{"compound": "Hf8GaTi4", "space_group": "C2/m", "system": "neutral point defect V_Ti, in the titanium-rich limit", "method": "ML-r2SCAN", "defect formation energy [eV]": 1.94}
{"compound": "Sr5Mo2N7", "space_group": "P-1", "method": "ML-r²SCAN and PBEsol+U", "low-frequency dielectric constant": 14.8}